Estimated by a model fitted to DFT

surrogate r²SCAN+rVV10 gives Pt6Si5(001) [P21/m] deposited on VIr3(111) [Pm-3m] an interface separation energy of 4.25 J/m2.